{"formula": "orthorhombic BaRaGeSe4", "sg": "Ama2", "xc": "ML-HSE06", "electronic permittivity": 5.07}